ML estimates for real and hypothetical materials.

Q: What does ML-DFT (r2SCAN) give for a (0 0 1)-oriented Cr2Al2Ti4N3 surface (P4/nmm)?
A: The work function φ is 3.47 eV.

Task: estimate the ML-hybrid DFT (HSE06) result for CuNd2BaO5 (P4/mbm).
Answer: electronic dielectric constant 4.45

Task: estimate the ML-r2SCAN+rVV10 with HSE06 band edges result for the RbTmO2 (0001)/Ba2OTe (001) interface (remark: 4f levels left out).
Answer: valence-band offset (film minus the substrate) 1.72 eV

Task: estimate the ML-DFT (r2SCAN) result for a (1 1 0)-oriented Fe2MnV surface (P4/mmm).
Answer: work function φ 4.59 eV

Q: What does ML-r2SCAN with HSE06 band edges give for the TaNi3/Si (110) contact, with interfacial H (remark: this method failed a lab check)?
A: The Schottky barrier height for electrons is 0.52 eV.

Q: What does ML-DFT (r2SCAN) give for a (1 1 3)-oriented CoNiB surface (Fmmm)?
A: The surface formation energy is 2.55 J m⁻².

Q: What does ML-DFT (r2SCAN) give for RuCo3Y2 (P6_3/mmc)?
A: The shear elastic modulus is 31.4 GPa.

Q: What does ML-r2SCAN with HSE06's shift give for a-Hf0.75Al0.25O0.714N0.774 (remark: a learned potential made the glass; this method failed a lab check)?
A: The predicted Tauc band gap is 3.36 eV.